Machine-learning estimates, not calculations

According to surrogate r2SCAN+rVV10, Fe4N (111) with a WC (10-10) overlayer has a separation work of 5.4 J/m2. According to surrogate r2SCAN+rVV10, SrCN2 (01-12) with a CaTiO3 (001) overlayer has a separation work of 1.2 J/m2. At the surrogate r2SCAN+rVV10 level, CrB (010) with a LaB6 (111) overlayer shows a separation work of 3.2 J/m2. According to surrogate r2SCAN+rVV10, P63/m Nb3Se4(11-20) on P63/mmc Zr3Al3C5(0001) has a separation work of 1.3 J/m2. At the surrogate r2SCAN+rVV10 level, I4/mcm Zr2Si(101) on Fm-3m Cu(110) shows a separation work of 3.3 J/m2. At the surrogate r2SCAN+rVV10 level, NiTiO3 (0001) with a V (110) overlayer (remark: this method failed a lab check: work of separation) shows a separation work of 3.1 J/m2. At the surrogate r2SCAN+rVV10 level, Mo5Si3 (101) with a Mo2C (010) overlayer shows a separation work of 5 J/m2. At the surrogate r2SCAN+rVV10 level, PbTe (110) with a Hf5Te4 (100) overlayer (remark: this method failed a lab check: work of separation) shows a separation work of 0.4 J/m2. At the surrogate r2SCAN+rVV10 level, ThN (100) with a Mo2GaC (0001) overlayer shows a separation work of 3 J/m2. At the surrogate r2SCAN+rVV10 level, Pmmn CuTe(001) on Pm-3m YAg(110) shows a separation work of 1.4 J/m2. According to surrogate r2SCAN+rVV10, ScPdSb (110) with a ZnTe (100) overlayer has a separation work of 0.9 J/m2. At the surrogate r2SCAN+rVV10 level, orthorhombic BiVO4 (010) with a Sr3GeO (010) overlayer shows a separation work of 1.4 J/m2. According to surrogate r2SCAN+rVV10, GdVO4 (100) with an Ag2GeS3 (100) overlayer has a separation work of 0.3 J/m2. According to surrogate r2SCAN+rVV10, CoAl(110) on W-ended W2B(001) (CuAl2 structure) (remark: this method has passed no lab check, and failed one on pairs that react) has an ideal work of separation (W_sep) of 5.1 J/m2. At the surrogate r2SCAN+rVV10 level, BaWO4 (101) with a HfB12 (110) overlayer (remark: this method failed a lab check: work of separation) shows a separation work of 1.2 J/m2. According to surrogate r2SCAN+rVV10, La4O4Se3 (110) with a Fe (110) overlayer (remark: this method failed a lab check: work of separation) has a separation work of 1.6 J/m2. According to surrogate r2SCAN+rVV10, Pm-3m TiTc(100) on R-3m RbLaO2(0001) (remark: this method failed a lab check: work of separation) has a separation work of 0.5 J/m2. According to surrogate r2SCAN+rVV10, BAs (110) with a TbZn (100) overlayer (remark: this method failed a lab check: work of separation) has a separation work of 2.8 J/m2. According to surrogate r2SCAN+rVV10, YB6 (111) with a Na (100) overlayer has a separation work of 0.8 J/m2. According to surrogate r2SCAN+rVV10, P2/c GdTaO4(010) on I4/mmm Sm2O2Te(101) has a separation work of 0.9 J/m2. At the surrogate r2SCAN+rVV10 level, Ca4Al6O13 (100) with a NdGa2 (10-12) overlayer (remark: this method failed a lab check: work of separation) shows a separation work of 1.6 J/m2. At the surrogate r2SCAN+rVV10 level, Y (0001) on Ta2O5 (110) (remark: this method failed a lab check: a work of adhesion's change between two substrates) shows an ideal work of separation (W_sep) of 2.6 J/m2. According to surrogate r2SCAN+rVV10, Li2CeN2 (0001) with an Ac (111) overlayer (remark: this method failed a lab check: work of separation) has a separation work of 0.5 J/m2. At the surrogate r2SCAN+rVV10 level, hexagonal ZnS (10-10) [4H polytype] with a HfS2 (0001) overlayer shows a separation work of 0.3 J/m2. According to surrogate r2SCAN+rVV10, Ag (001) on Al2SiO5 (001) (remark: this method failed a lab check: a work of adhesion's change between two substrates) has an ideal work of separation (W_sep) of 0.7 J/m2. According to surrogate r2SCAN+rVV10, LaCuO2 (11-20) with a SnSb2Te4 (0001) overlayer has a separation work of 0.4 J/m2. At the surrogate r2SCAN+rVV10 level, HfS3 (001) with a PdCu3 (100) overlayer (remark: this method failed a lab check: work of separation) shows a separation work of 1.5 J/m2. At the surrogate r2SCAN+rVV10 level, Fm-3m Ir(111) on Pm-3m HoHg(111) shows a separation work of 3.9 J/m2. According to surrogate r2SCAN+rVV10, YPd3 (111) with a Bi3Se4 (0001) overlayer has a separation work of 1.8 J/m2. At the surrogate r2SCAN+rVV10 level, BaAg5 (0001) with an AuZn (100) overlayer shows a separation work of 2 J/m2. According to surrogate r2SCAN+rVV10, Ni3C (10-14) with a V3Ge (100) overlayer has a separation work of 4.6 J/m2. According to surrogate r2SCAN+rVV10, NiAs (10-11) with a MoSi2 (101) overlayer has a separation work of 2.6 J/m2.